Surrogate-model predictions for possibly hypothetical materials.

crystal	space group	functional	remark	top zone-centre optical mode [cm-1]
rhombohedral Al2O6Sr3	R3, No. 146	ML-PBE0	without LO-TO splitting	876
orthorhombic LuMgRbS3	Cmcm, No. 63	ML-r2SCAN+rVV10	without LO-TO splitting	402
Mg24Ni7FeO32	Pm-3m	ML-r2SCAN+U	without LO-TO splitting	617
Na5TbW4O16	I41/a	ML-r²SCAN	without LO-TO splitting	968
orthorhombic CuHfS4Y	Imma, No. 74	ML-r²SCAN	without LO-TO splitting	358
cubic ClKO4	F-43m, No. 216	ML-HSE	without LO-TO splitting	1129
tetragonal In2MgSe4	I-4, No. 82	ML-r²SCAN	without LO-TO splitting	279
Cu2Mn(BO3)2	R-3	ML-r2SCAN+U	without LO-TO splitting	1263
orthorhombic Fe2MgO4	Pnma, No. 62	ML-r2SCAN+U	without LO-TO splitting	708
monoclinic AgSnTe2	C2/m, No. 12	ML-r²SCAN	without LO-TO splitting	139
trigonal BaO6Ta2	P-31m, No. 162	ML-r2SCANh	without LO-TO splitting	768
Y3LuIr4O14	R-3m	ML-PBEsol+U	without LO-TO splitting	707
triclinic Li4V4O8N4H4·4H2O	P-1, No. 2	ML-r²SCAN	without LO-TO splitting	3657
Cu2CdGeSe4	I-42m	ML-r²SCAN	without LO-TO splitting	262
tetragonal GeMoO5	P4/n, No. 85	ML-r2SCAN+U+rVV10	without LO-TO splitting	990
triclinic B4Ba2Ca3O16SnZn4	P-1, No. 2	ML-r²SCAN	without LO-TO splitting	1298
rhombohedral AlHfNdO6Sr	R3, No. 146	ML-r²SCAN	without LO-TO splitting	791
hexagonal BaMg3Se4	P6_3/mmc, No. 194	ML-r2SCAN+rVV10	without LO-TO splitting	313
monoclinic LiLu3Nb3O35ScZr11	Pm, No. 6	ML-r²SCAN	without LO-TO splitting	788
rhombohedral AcCuO2	R-3m, No. 166	ML-r2SCAN+U	without LO-TO splitting	659
tetragonal Ga3Rb	I-4m2, No. 119	ML-r²SCAN	without LO-TO splitting	265
rhombohedral CaCu2O4Ti	R3, No. 146	ML-r²SCAN	without LO-TO splitting	753
orthorhombic Cu2SSiTe2	Cmc2_1, No. 36	ML-r²SCAN	without LO-TO splitting	421
rhombohedral Hf3NiO7	R-3, No. 148	ML-r2SCAN+U	without LO-TO splitting	748